Estimates, from a fitted model

# ML-estimated modulus of compression [gigapascals]; ML-estimated enthalpy of formation from the elements [eV/atom]; ML-estimated Young's modulus [GPa]; ML-estimated characteristic Debye temperature [K]
PtH₆C₆SO₆ 15.0, -0.57, 19.4, 242
SnBrO 26.3, -1.33, 37.7, 175
HgSe₀.₈₆S₀.₁₄ [F4̄3m] 57, -0.21, 38.8, 146
MoIAsO₃ 34.7, -1.38, 55, 232
Zn₀.₇₄Fe₀.₁₈Mg₀.₀₇₂Ni₀.₀₀₈Al₂O₄ [Fd3̄m] 212, -3.05, 266, 756
Sr₂HfGePdO₇ 126, -2.72, 155, 406
gallium samarium oxide (Ga₁.₁₈Sm₀.₈₂O₃) 175, -2.95, 216, 511
Ca₀.₉₄Sr₀.₀₆CO₃ 70, -2.53, 82, 485
praseodymium iron boride (Pr₅Fe₂B₆) 101, -0.42, 123, 332
Br5V 9.5, -0.72, 14.3, 122
CsSbCO 16.9, -0.76, 19.8, 139
Mn3GaPO10 85, -2.05, 128, 495
strontium palladium antimonide (SrPdSb₃) 67, -0.68, 64, 204
Mn0.75Cu2.25Sn 100, -0.06, 123, 289
intermetallic YbMn₂Bi₂ 39.2, -0.36, 55, 172
P₂Fe₃Se₈ 33.5, -0.33, 46.2, 206